Surrogate-model predictions

Within ML-estimated r²SCAN, N hopping between interstitial positions in α-quartz germanium dioxide in P3121, #152 (triply negative) is found to have a migration barrier of 1.57 eV.
Within ML-predicted r²SCAN, diffusion of Y-site W via Y vacancies in rhombohedral yttrium oxyfluoride in R-3m, #166 (doubly negative) is found to have a migration barrier of 3.23 eV.
Within surrogate r²SCAN, Hf migration by the interstitial mechanism in YF3 in Pnma (orthorhombic, charge +4) is found to have a migration barrier of 2.29 eV.
Cr migration by the vacancy mechanism in SiC in P63mc (4H, on C's site, paired with a vacancy of C, charge -1) was studied in ML-estimated r²SCAN, where its migration barrier equals 4.12 eV.
W hopping between interstitial positions in zinc-blende aluminum arsenide in F-43m, #216 (singly positive) was studied in surrogate HSE, where its migration barrier equals 1.57 eV.
Te hopping between interstitial positions in β-gallium oxide in C2/m, #12 (net charge +6) was studied in ML-r²SCAN, where its migration barrier equals 2.37 eV.
Ga hopping between interstitial positions in zinc-blende ZnTe in F-43m, #216 (triply positive) was studied in ML-estimated HSE, where its migration barrier equals 1.12 eV.
N migration by the interstitial mechanism in Co in P63/mmc (hcp) was studied in ML-estimated r²SCAN, where its migration barrier equals 1.16 eV.
Within ML-estimated HSE, C hopping between interstitial positions in ordered zinc-blende Si0.5Ge0.5 in F-43m, #216 (doubly negative) is found to have a migration barrier of 0.9 eV.
Within surrogate r²SCAN, O hopping between interstitial positions in zinc-blende boron arsenide in F-43m, #216 (doubly negative) is found to have a migration barrier of 1.89 eV.
Ta migration by the interstitial mechanism in HfZrO4 in Pc (ordered ferroelectric, charge +1) was studied in ML-predicted r²SCAN, where its migration barrier equals 2.2 eV.
Within ML-estimated r²SCAN, Mn hopping between interstitial positions in wurtzite aluminum nitride in P63mc, #186 (triply positive) is found to have a migration barrier of 2.02 eV.
Vanadium migration by the vacancy mechanism in TiC in Fm-3m (rock-salt, on Ti's site, paired with a vacancy of Ti) was studied in ML-predicted r²SCAN, where its migration barrier equals 5.1 eV.
Diffusion of C-site Fe via C vacancies in diamond-cubic carbon in Fd-3m, #227 (net charge 0) was studied in ML-HSE, where its migration barrier equals 8.06 eV.
Co hopping between interstitial positions in θ-alumina in C2/m, #12 (singly positive) was studied in ML-estimated HSE, where its migration barrier equals 0.26 eV.
Within surrogate HSE, As hopping between interstitial positions in rutile titanium dioxide in P42/mnm, #136 (singly negative) is found to have a migration barrier of 1.07 eV.
As hopping between interstitial positions in fluorite-type calcium fluoride in Fm-3m, #225 (triply positive) was studied in surrogate r²SCAN, where its migration barrier equals 1.92 eV.
Diffusion of N-site Al via N vacancies in rock-salt titanium nitride in Fm-3m, #225 was studied in ML-predicted r²SCAN, where its migration barrier equals 3.81 eV.
Within ML-estimated r²SCAN, diffusion of Si-site W via Si vacancies in diamond-cubic silicon in Fd-3m, #227 (net charge 0) is found to have a migration barrier of 2.16 eV.
Within ML-r²SCAN, diffusion of Al-site K via Al vacancies in fcc aluminum in Fm-3m, #225 is found to have a migration barrier of 1.24 eV.
Diffusion of Rh-site In via Rh vacancies in fcc rhodium in Fm-3m, #225 was studied in estimated r²SCAN, where its migration barrier equals 2.01 eV.
Ar hopping between interstitial positions in zircon-type hafnium silicate in I41/amd, #141 (net charge 0) was studied in ML-predicted HSE, where its migration barrier equals 0.14 eV.
Within ML-estimated HSE, Pd hopping between interstitial positions in polar orthorhombic hafnium oxide in Pca21, #29 (net charge 0) is found to have a migration barrier of 1.27 eV.
Within ML-predicted r²SCAN, diffusion of Ga-site Ba via Ga vacancies in zinc-blende gallium arsenide in F-43m, #216 (net charge -4) is found to have a migration barrier of 2.44 eV.
Within ML-estimated HSE, Ta hopping between interstitial positions in bixbyite scandium oxide in Ia-3, #206 (net charge +5) is found to have a migration barrier of 2.29 eV.
Sb migration by the interstitial mechanism in CdTe in F-43m (zinc-blende, charge 0) was studied in ML-predicted r²SCAN, where its migration barrier equals 0.53 eV.
Within surrogate r²SCAN, Ge hopping between interstitial positions in rock-salt magnesium oxide in Fm-3m, #225 (net charge +4) is found to have a migration barrier of 2.44 eV.
Within ML-estimated r²SCAN, Mo migration by the interstitial mechanism in ZnO in P63mc (wurtzite, charge +3) is found to have a migration barrier of 1.25 eV.
W hopping between interstitial positions in orthorhombic disilicon dinitride oxide in Cmc21, #36 (net charge 0) was studied in surrogate HSE, where its migration barrier equals 0.94 eV.
Within surrogate HSE, F hopping between interstitial positions in tetragonal strontium titanate in I4/mcm, #140 (singly negative) is found to have a migration barrier of 0.89 eV.
Cd migration by the vacancy mechanism in GaSb in F-43m (zinc-blende, on Ga's site, paired with a vacancy of Ga, charge 0) was studied in surrogate r²SCAN, where its migration barrier equals 1.69 eV.
Vanadium hopping between interstitial positions in zircon-type ZrSiO4 in I41/amd, #141 (doubly positive) was studied in ML-estimated HSE, where its migration barrier equals 0.57 eV.